A fitted model's guesses for possibly hypothetical materials (not simulated directly).

[ML-r2SCAN] C3H3CsN2O3S [P222], neutral O vacancy, O-rich: formation energy = 2.71 eV
[ML-r2SCAN] Zr9O2As4 [P-3c1]: resistivity ρ at 300 K = 100 uOhm cm
[ML-r2SCAN] BiBaSbO6 [R-3]: static k value = 10.3
[ML-HSE06] K2Te (dipotassium telluride) [P6_3/mmc]: ion-clamped dielectric constant = 3.89
[ML-r2SCAN] GaSi2C4P [I-42m], (111) surface: ionization energy = 5.26 eV
[ML-r2SCAN] ZnNiLa2 [P2_1/m]: predicted band gap Eg = 0.00 eV
[ML-r²SCAN with HSE06 band edges] InSO4H [P-1], Cl substitutional on O (Cl_O) (remark: further charges may be stable): E(0/-) - E_VBM = 3.48 eV
[ML-r2SCAN] Cd2As2O7 (cadmium diarsenate) [C2/c]: G = 31.6 GPa
[ML-r2SCAN] Zn15CoGe8 [P63/mmc]: predicted band gap Eg = 0.00 eV
[ML-r²SCAN with HSE06 band edges] VNi2 deposited on ZnO(0001) (remark: this method failed a lab check): n-SBH = -0.75 eV
[ML-r²SCAN+rVV10 with HSE06 band edges] monolayer PtSe2/VN(100) (remark: this method failed a lab check): n-SBH = 0.52 eV
[ML-r2SCAN] AuPd2Tl2Al3 [I4/m]: resistivity ρ at 300 K = 20.0 uOhm cm